Machine-learning estimates, not calculations

With ML-estimated r²SCAN+rVV10, we obtain for Be(0001)/SiC(110) (zinc blende structure) (remark: this method failed its lab check) an ideal work of separation of 2.7 J m-2. With ML-estimated r²SCAN+rVV10, we obtain for the Pt3Si(11-1) (C2/m)/BaSnO3(100) (Pm-3m) interface (remark: this method failed a lab check: work of separation) an ideal work of separation of 2.03 J m-2. Calculations on I41/amd Sn(110) on Immm K2PtS2(001) with ML-estimated r²SCAN+rVV10 (remark: this method failed a lab check: work of separation) yield an ideal work of separation of 0.36 J m-2. With ML-estimated r²SCAN+rVV10, we obtain for the TiRu(110) (Pm-3m)/HoMg(110) (Pm-3m) interface an ideal work of separation of 3.13 J m-2.